According to ML-r2SCAN meta-GGA, the Y impurity in Al at T = 450 K has a grain-boundary segregation free energy ΔG_seg of -0.9 eV.
According to ML-r2SCAN meta-GGA, the neutral Cr vacancy in Mg12CrCu3Mo3 (P4/mmm) (at the Cr-rich extreme) has a defect formation energy of 0.7 eV.
At the ML-r2SCAN+rVV10 level, Ni(111) on V2C(110) (ζ-Fe2N structure) (remark: this method failed a lab check) shows a work of separation of 4.4 J m⁻².
At the ML-HSE06 hybrid DFT level, NaLiBe4Sb2O2 (Pmm2) shows an estimated bandgap energy of 1.4 eV.
At the ML-r2SCAN meta-GGA level, a neutral Te vacancy in FeSc2RuTe6 (Pm) (Te-rich) shows a defect formation energy of 1.8 eV.
At the ML-r2SCAN meta-GGA level, TlBO2 (P4_1) shows a modulus of rigidity (G) of 11 GPa.
According to ML-r2SCAN with HSE06's shift, amorphous strontium lanthanum tantalum oxide (La/(Sr+La+Ta) = 0.34, Ta/(Sr+La+Ta) = 0.29) (remark: a learned potential made the glass; this method failed a lab check) has an estimated Eg (Tauc) of 5.1 eV.
At the ML-HSE06 + SOC level, the InP/Al0.6875Ga0.3125As0.5625Sb0.4375 interface, coherently strained to (001)-oriented GaAs (remark: this method failed a lab check) shows an Ev(first layer) - Ev(second layer) of -0.6 eV.
According to ML-r2SCAN meta-GGA, Ti3Ni/amorphous HfO2 (remark: a learned potential made the glass; this method failed a lab check) has a Φm,eff of 3.6 eV.
At the ML-HSE06 hybrid DFT level, WMo2Te4Se2 (P3m1) shows an estimated bandgap energy of 0.5 eV.
According to ML-r2SCAN meta-GGA, Cs5Ag15H12I8 (Pnnm) has an estimated bandgap energy of 2.0 eV.
According to ML-r2SCAN+rVV10, Ia-3 La2O3(110) on Fd-3m Ge(100), fit 3 (remark: this method failed a lab check) has a work of separation of 1.3 J m⁻².
At the ML-r2SCAN, quasi-harmonic to first order level, Mg3V3Au2O9 (Cmmm) shows a direction-averaged linear expansion coefficient αL(300 K) computed with the r2SCAN functional of 8 ppm/°C.
According to ML-HSE06 hybrid DFT, Ba3In2O6 (I4/mmm) has a high-frequency relative permittivity of 3.9.
At the ML-r2SCAN+rVV10 with HSE06 band edges level, P6/mmm YSi2(10-10) on Fm-3m Cs2ZrCl6(100) (remark: this method failed a lab check) shows an electron barrier height of 1.8 eV.
According to ML-r2SCAN meta-GGA, BaLaBTe4 (P2_1/m) has a me* of 0.7 m_0.
According to ML-r2SCAN+rVV10, BL Hf3Te2 (remark: this method failed a lab check) has a work of separation of 0.46 J m⁻².
According to ML-r2SCAN meta-GGA, the Sc5O (111) surface (C2/c) has an E_ads(H) from r2SCAN of -1.4 eV.
According to ML-r2SCAN+rVV10 with HSE06 band edges, F-43m InAs(110) on R-3m TlBiS2(10-11) has an Ev(film) - Ev(substrate) of 0.1 eV.
According to ML-DD-RSH-CAM, Sb on Ge's site in MgGeO3 (C2/c) (remark: further charges may be stable) has an acceptor ionization energy (0/-1) of 5.2 eV.
According to ML-r2SCAN+rVV10 with HSE06 band edges, TbTe(100) on top of GeAsSe(001) (remark: this method failed a lab check; 4f levels left out) has an electron barrier height of 0.8 eV.
According to ML-r2SCAN+rVV10, an Al(111)/Al-terminated Nb2AlC(0001) stack (remark: this method failed a lab check) has a work of separation of 2.5 J m⁻².
According to ML-r2SCAN meta-GGA, crystalline Mo3VC4/amorphous ZrO2 (remark: a learned potential made the glass) has an ideal work of separation with unrelaxed surfaces of 1.4 J m⁻².
At the ML-r2SCAN with HSE06's shift level, a-Sb-As-Se-Te (30 at.% As, 14 at.% Se and 6 at.% Te, balance Sb) (remark: a learned potential made the glass; this method failed a lab check) shows an estimated Eg (Tauc) of 0.3 eV.